single-layer WSe2 in contact with Au(100) by ML-r2SCAN+rVV10 => unrelaxed work of separation W_sep 0.70 J m⁻²
single-layer SnSe in contact with Ir(100) by ML-r2SCAN+rVV10 => unrelaxed work of separation W_sep 2.93 J m⁻²
monolayer SnS on Ta2Se by ML-r2SCAN+rVV10 => unrelaxed work of separation W_sep 0.34 J m⁻²
single-layer BiOI in contact with Ag(110) by ML-r2SCAN+rVV10 => unrelaxed work of separation W_sep 0.52 J m⁻²
single-layer MoSi2N4 in contact with HfSiS by ML-r2SCAN+rVV10 => unrelaxed work of separation W_sep 0.32 J m⁻²
single-layer MoSSe (S side down) in contact with Nb(100) by ML-r2SCAN+rVV10 => unrelaxed work of separation W_sep 3.50 J m⁻²
single-layer InSe in contact with Ir(111) by ML-r2SCAN+rVV10 => unrelaxed work of separation W_sep 0.91 J m⁻²
single-layer GaTe in contact with AuAl2(111) by ML-r2SCAN+rVV10 => unrelaxed work of separation W_sep 0.44 J m⁻²
single-layer α-In2Se3 (tetrahedral In down) in contact with Cu(100) by ML-r2SCAN+rVV10 => unrelaxed work of separation W_sep 0.85 J m⁻²
single-layer HfS2 in contact with PtTe by ML-r2SCAN+rVV10 => unrelaxed work of separation W_sep 0.28 J m⁻²
single-layer PtSe2 in contact with CuZn(110) by ML-r2SCAN+rVV10 => unrelaxed work of separation W_sep 0.92 J m⁻²
single-layer MoSSe (S side down) in contact with Pb(111) by ML-r2SCAN+rVV10 => unrelaxed work of separation W_sep 0.46 J m⁻²
single-layer MoSe2 in contact with TiS2 by ML-r2SCAN+rVV10 => unrelaxed work of separation W_sep 0.31 J m⁻²
single-layer BiOI in contact with 1T-TaSe2 by ML-r2SCAN+rVV10 => unrelaxed work of separation W_sep 0.24 J m⁻²
single-layer BiOCl in contact with Mo(111) by ML-r2SCAN+rVV10 => unrelaxed work of separation W_sep 0.76 J m⁻²
single-layer h-BN in contact with Y(10-10) by ML-r2SCAN+rVV10 => unrelaxed work of separation W_sep 0.82 J m⁻²